Surrogate-model predictions for materials that may not exist.

Q: What does ML-DFT-r2SCAN give for triclinic CuO$_{11}$V$_4$ (P$\bar{1}$)?
A: The minimum lattice thermal conductivity κ$_{min}$ is 1.18 W/mK.

Q: What does ML-r2SCAN+rVV10 give for triclinic H$_{22}$La$_{16}$N$_2$O$_{20}$Pt$_3$W$_4$ (P$\bar{1}$)?
A: The minimum lattice thermal conductivity κ$_{min}$ is 0.95 W/mK.